These calculated values have been blurred a little, so none is exact.

Note on an Y–Zr defect pair (YLa–ZrLa) in A-La2O3 (remark: a level of Zr_La(0) may be missing): binding energy (positive if they attract) (between neutral defects) with approximate DFT-HSE06 is -0.09 eV.
In approximate DFT-HSE06, the binding energy (positive if they attract) (between neutral defects) associated with a Be–Ga defect pair (BeGa–GaAs) in GaAs is about 0.66 eV.
With exchange and correlation described by approximate DFT-HSE06, the binding energy (positive if they attract) (between neutral defects) for As on Si's site next to S on O's site in alpha-quartz SiO2 (P3221) is about 1.3 eV.
[approximate DFT-HSE06] The binding energy (positive if they attract) (between neutral defects) for a Ga–Te defect pair (GaSi–TeSi) in Si is about 2.5 eV.
